Estimates for ideal, clean interfaces

* AgMg(110) on RhSi(110) (FeSi structure): estimated r²SCAN+rVV10 (remark: this method has passed no lab check, and failed one on pairs that react) W_sep 2.28 J/m²
* Pnnm Zr2Se(100) on I4/mmm Th2N2Te(101): estimated r²SCAN+rVV10 (remark: this method failed a lab check: work of separation) W_sep 0.78 J/m²
* Fm3̄m NiSi₂(111) deposited on I4₁md TaP(101): estimated r²SCAN+rVV10 W_sep 2.41 J/m²
* R3̄m CsICl₂(011̄2) deposited on P2₁2₁2₁ BaSiO₃(001): estimated r²SCAN+rVV10 W_sep 0.29 J/m²
* R3̄m KErTe₂(101̄4) deposited on I4̄2d CuGaSe₂(110): estimated r²SCAN+rVV10 W_sep 0.41 J/m²
* Pm-3m Pd3Sn(100) on Pm-3m ScPt3(111): estimated r²SCAN+rVV10 W_sep 3.47 J/m²
* R-3c Ni3C(10-14) on F-43m CuBr(110): estimated r²SCAN+rVV10 (remark: this method failed a lab check: work of separation) W_sep 1.62 J/m²
* Pmmn RuB₂(100) deposited on Pnma SnSe(100): estimated r²SCAN+rVV10 (remark: this method failed a lab check: work of separation) W_sep 1.27 J/m²
* P6₃/mmc WB₂(0001) deposited on Cmcm AgCuS(001): estimated r²SCAN+rVV10 (remark: this method failed a lab check: work of separation) W_sep 3.53 J/m²
* Pm3̄n Mo₃Si(111) deposited on P6₃/mmc Al₅C₃N(0001): estimated r²SCAN+rVV10 (remark: this method failed a lab check: work of separation) W_sep 2.8 J/m²
* P6₃/mmc Zr(0001) deposited on Pm3̄n Mo₃Si(110): estimated r²SCAN+rVV10 W_sep 4.36 J/m²
* P6₃/mcm Zr₅Si₃(101̄1) deposited on R3̄m KYS₂(101̄4): estimated r²SCAN+rVV10 (remark: this method failed a lab check: work of separation) W_sep 1.33 J/m²
* Pt(111)/Y-terminated YB₂(0001) interface: estimated r²SCAN+rVV10 (remark: this method has passed no lab check, and failed one on pairs that react) W_sep 4.83 J/m²
* I4/mmm Ba₂ZrS₄(001) deposited on I4/mmm Rb₂CaH₄(001): estimated r²SCAN+rVV10 W_sep 0.28 J/m²
* Pm3̄m MgAu(111) deposited on P3̄m1 CaMg₂N₂(0001): estimated r²SCAN+rVV10 (remark: this method failed a lab check: work of separation) W_sep 1.18 J/m²
* Fd-3m NdPt2(111) on P4/nmm BiOCl(001): estimated r²SCAN+rVV10 (remark: this method failed a lab check: work of separation) W_sep 1.06 J/m²
* Immm Ti₃B₄(001) deposited on Cmc2₁ Gd₃GaO₆(110): estimated r²SCAN+rVV10 (remark: this method failed a lab check: work of separation) W_sep 1.74 J/m²
* Im3̄m W(110) deposited on Ibam Na₃AgO₂(011): estimated r²SCAN+rVV10 (remark: this method failed a lab check: work of separation) W_sep 1.62 J/m²
* P4/mbm V₃B₂(100) deposited on P4/mmm MnPt(110): estimated r²SCAN+rVV10 W_sep 4.58 J/m²
* P6₂22 TaGe₂(101̄0) deposited on Pm3̄n Nb₃Pt(100): estimated r²SCAN+rVV10 W_sep 4.44 J/m²
* Fm3̄m Pb(100) deposited on Fm3̄m NbN(100): estimated r²SCAN+rVV10 W_sep 1.05 J/m²
* Fd3̄m HfMo₂(111) deposited on P4/mcc NbTe₄(111): estimated r²SCAN+rVV10 W_sep 3.17 J/m²
* P6/mmm FeSn(101̄0) deposited on Pmmn Ag₃Sn(100): estimated r²SCAN+rVV10 W_sep 1.72 J/m²
* P6₃/mmc Er(0001) deposited on Pnma BaCO₃(100): estimated r²SCAN+rVV10 (remark: this method failed a lab check: work of separation) W_sep 1.38 J/m²